MoSi<sub>2</sub>(110)/monolayer Sb<sub>2</sub>Te<sub>3</sub> contact
functional: ML-r²SCAN+rVV10 with HSE06 band edges
remark: this method failed a lab check
n-type SBH: -0.24 eV

Ce2ZrS5 (space group Pnma)
functional: ML-r²SCAN
predicted bandgap: 0.30 eV

LuInS2 (space group I-42d), interstitial S
functional: ML-HSE06
remark: further charges may be stable
(0/1+) defect level above the top of the valence band: 0.21 eV

Y<sub>2</sub>MgIr<sub>3</sub>Ga<sub>4</sub> (space group P-4m2, tetragonal)
functional: ML-r²SCAN
incompressibility: 126 GPa

GeO<sub>2</sub> (space group P3<sub>2</sub>21, trigonal), neutral vacant oxygen site (VO), O-rich conditions
functional: ML-r²SCAN+U
ΔE<sub>f</sub>: 3.39 eV

amorphous Ge65Sb35 oxide
functional: ML-r²SCAN
remark: a learned potential made the glass
static relative permittivity: 8.4

Mg(0001) bonded to α-cristobalite-structured SiO<sub>2</sub>(111)
functional: ML-r²SCAN+rVV10
remark: this method failed a lab check
work of separation: 0.67 J/m²

La<sub>8</sub>SiTe<sub>4</sub>Se (space group R-3m, rhombohedral)
functional: ML-r²SCAN+rVV10
predicted bandgap: 0.00 eV

non-crystalline HfGaTe (atomic ratio Hf:Ga:Te = 44:13:43)
functional: ML-r²SCAN+rVV10
remark: a learned potential made the glass
energy of formation ΔE<sub>f</sub>: -0.53 eV per atom

cubic C(100)/BaGeO<sub>3</sub>(001) heterojunction
functional: ML-r²SCAN+rVV10 with HSE06 band edges
valence band offset (C relative to BaGeO<sub>3</sub>): 2.82 eV

CsZr6Sn3BiSe10 (space group C2/m)
functional: ML-r²SCAN
shear elastic modulus: 16.6 GPa

AgAlHfTe<sub>4</sub> (space group P2<sub>1</sub>, monoclinic)
functional: ML-r²SCAN
hole effective mass m<sub>p</sub>*: 0.52 mₑ

Cu2SiSe3 (space group Cc), Sb on Si's site
functional: ML-r²SCAN with HSE06 band edges
remark: further charges may be stable
(0/1+) defect level above the top of the valence band: 0.37 eV

ScPd3 on AlGaSb2(001)
functional: ML-r²SCAN
interfacial energy σ: 0.23 J/m²

BaCa<sub>2</sub>ZnS<sub>4</sub> (space group Cmcm, orthorhombic), sulfur-on-zinc antisite defect (SZn)
functional: ML-HSE06
remark: further charges may be stable
(0/1+) defect level above the top of the valence band: 0.70 eV

LaScO3/La0.5Y0.5Al0.75Sc0.25O3 on LaScO3(001)
functional: an ML model of a dielectric-dependent hybrid with spin–orbit coupling
remark: this method failed a lab check
valence band offset (LaScO<sub>3</sub> relative to La<sub>0.5</sub>Y<sub>0.5</sub>Al<sub>0.75</sub>Sc<sub>0.25</sub>O<sub>3</sub>): 0.00 eV

non-crystalline GaTeSe (atomic ratio Ga:Te:Se = 5:28:67)
functional: ML-r²SCAN+rVV10
remark: a learned potential made the glass
E-modulus: 15.8 GPa

La<sub>2</sub>Ce<sub>12</sub>MnIrN<sub>13</sub> (space group Pnma, orthorhombic)
functional: ML-HSE06
predicted bandgap: 0.00 eV

IrSbTe (space group P2<sub>1</sub>3, cubic), bromine substituting for tellurium (BrTe)
functional: ML-HSE06
remark: further charges may be stable
(0/1+) defect level above the top of the valence band: 1.22 eV

SrMg<sub>2</sub>As<sub>2</sub>(0001)/Ta<sub>3</sub>N<sub>5</sub>(001) heterojunction
functional: ML-r²SCAN+rVV10 with HSE06 band edges
valence band offset (SrMg<sub>2</sub>As<sub>2</sub> relative to Ta<sub>3</sub>N<sub>5</sub>): 1.17 eV

ScInTe<sub>3</sub> (space group Cmc2<sub>1</sub>, orthorhombic), cobalt substituting for scandium (CoSc)
functional: ML-r²SCAN+rVV10 with HSE06 band edges
remark: further charges may be stable
(1-/0) defect level above the top of the valence band: 0.23 eV

Ag2TeSe3 (space group Cmc21), (010) surface, from the bulk band edges
functional: ML-HSE06
IP: 5.76 eV

MnZnCu10O9 (space group Pnma)
functional: ML-r²SCAN+U and HSE06
total (electronic + ionic) dielectric constant: 8.8

AgPd<sub>3</sub>S<sub>4</sub> (space group P4<sub>2</sub>/m, tetragonal)
functional: ML-r²SCAN
shear elastic modulus: 24.6 GPa